Calculated results with some random noise added

Crystal  Space group  Case  Functional  Result
monoclinic HfO2  P21/c  Si on Hf's site next to Y on Hf's site  approximate HSE  binding energy (positive if they attract) (Fermi level at mid-gap) 0.22 eV
4H-carborundum  -  Ti at the Si position neighboring Ge at the Si position  approximate HSE  binding energy (positive if they attract) (between neutral defects) -0.05 eV